ML estimates for possibly hypothetical materials.

[ML-DFT-r2SCAN] VH2PO4 in Pna21: ΔE(VB1–VB2) = 0.00 eV
[ML-DFT-r2SCAN] La2Th2O7 in R-3m, no. 166: ΔE(VB1–VB2) = 0.07 eV
[ML-r2SCAN+rVV10] C11H11ClN4O2 in Cc: ΔE(VB1–VB2) = 0.00 eV
[ML-DFT-r2SCAN] ordered Cd0.4Zn0.6O in Pmn2_1, no. 31: ΔE(VB1–VB2) = 0.00 eV